# A fitted model's guesses for known or invented materials

ML-DFT-r2SCAN run on amorphous Co17Ta74Zr9 alloy (remark: a learned potential made the glass; the modulus is about 15% above a fully relaxed glass's) finished: Young modulus = 129 GPa
ML-DFT-r2SCAN run on amorphous B15Co57Mo9Si19 alloy (remark: a learned potential made the glass; the modulus is about 15% above a fully relaxed glass's) finished: Young modulus = 193 GPa
ML-r2SCAN+rVV10 run on a-HfO2-ZrO2-Ta2O5 (29.2 mol% ZrO2 and 4.2 mol% Ta2O5, balance HfO2) (remark: a learned potential made the glass) finished: Young modulus = 144 GPa
ML-r2SCAN+rVV10 run on amorphous Si47Zr27Cu26 oxynitride with 5% N (remark: a learned potential made the glass) finished: Young modulus = 86 GPa